| compound | space group | method | remark | predicted absorption onset energy minus bandgap [eV] |
|---|---|---|---|---|
| KYZnTe3 | Cmcm, no. 63 | ML-r2SCAN+rVV10 shifted to the HSE06 gap | - | 0.193 |
| Tl3Ce3HfSe8 | R-3m, no. 166 | ML-r2SCAN+rVV10 shifted to the HSE06 gap | - | 0.161 |
| Sr6Te5S | C2/m | ML-r2SCAN+rVV10 shifted to the HSE06 gap | - | 0.754 |
| Ca2LiBiS4 | Fmm2 | ML-r2SCAN shifted to the HSE06 gap + spin-orbit coupling | - | 0.052 |
| Zn2V2O7 | Fdd2, no. 43 | ML-r2SCAN shifted to the HSE06 gap | - | 0.111 |
| Zn3WO6 | R3, no. 146 | ML-r2SCAN+rVV10 shifted to the HSE06 gap | - | 0.257 |
| Nd2BiCuS5 | Pnma, no. 62 | ML-r2SCAN shifted to the HSE06 gap | 4f levels left out | 0.214 |
| CsAlP2O7 | P-1, no. 2 | ML-r2SCAN shifted to the HSE06 gap | - | 1.111 |